Surrogate-model predictions

Q: What does ML-estimated r2SCAN+rVV10 give for orthorhombic RbO(011) with a cubic PdCu3(100) overlayer (remark: this method failed a lab check: work of separation)?
A: The work of separation W_sep is 0.57 J/m^2.

Task: estimate the ML-estimated r2SCAN+rVV10 result for cubic CaS(100) with an orthorhombic Sc2Te3(001) overlayer.
Answer: work of separation W_sep 0.43 J/m^2

Task: estimate the ML-estimated r2SCAN+rVV10 result for orthorhombic YSi(001) with an orthorhombic HfTe5(010) overlayer.
Answer: work of separation W_sep 0.96 J/m^2

Q: What does ML-estimated r2SCAN+rVV10 give for cubic MgPd(100) with a cubic Cu(111) overlayer?
A: The work of separation W_sep is 3.13 J/m^2.